Machine-learning estimates, not calculations

Calculations on R-3m PdCoO2(01-15) on I41/amd HfSiO4(110) with ML-predicted r2SCAN+rVV10 (remark: this method failed a lab check: work of separation) yield a work of separation of 1.04 J/m².
Calculations on a NaCl-type HgPo(100)/cubic Pd16S7(110) stack with ML-predicted r2SCAN+rVV10 yield a work of separation of 1.87 J/m².
With ML-predicted r2SCAN+rVV10, we obtain for a trigonal La2O2S(0001)/orthorhombic InI(010) stack a work of separation of 0.37 J/m².
Calculations on I4/mmm MoSi2(001) on P6222 TaGe2(0001) with ML-predicted r2SCAN+rVV10 yield a work of separation of 2.79 J/m².
With ML-predicted r2SCAN+rVV10, we obtain for a cubic YMg(111)/cubic Li2Te(111) stack (remark: this method failed a lab check: work of separation) a work of separation of 0.93 J/m².
Calculations on a cubic HfO2(111)/hexagonal GaN(10-10) stack with ML-predicted r2SCAN+rVV10 yield a work of separation of 1.75 J/m².
With ML-predicted r2SCAN+rVV10, we obtain for a cubic Mo3Si(100)/B2 LiTl(100) stack a work of separation of 2.42 J/m².
With ML-predicted r2SCAN+rVV10, we obtain for an orthorhombic PtGe(001)/orthorhombic Ir3Si4(100) stack a work of separation of 3.46 J/m².
With ML-predicted r2SCAN+rVV10, we obtain for a tetragonal CuMnAs(001)/cubic SrHg(110) stack a work of separation of 2.12 J/m².
Calculations on a hexagonal Be(0001)/orthorhombic Ba3P4(010) stack with ML-predicted r2SCAN+rVV10 (remark: this method failed a lab check: work of separation) yield a work of separation of 1.16 J/m².
Calculations on a D019 Ti3Al(0001)/orthorhombic RuP2(010) stack with ML-predicted r2SCAN+rVV10 (remark: this method failed a lab check: work of separation) yield a work of separation of 4.52 J/m².
Calculations on Os(0001)/Ni2B(101) (CuAl2 type) with ML-predicted r2SCAN+rVV10 (remark: this method has passed no lab check, and failed one on pairs that react) yield a work of separation of 5.16 J/m².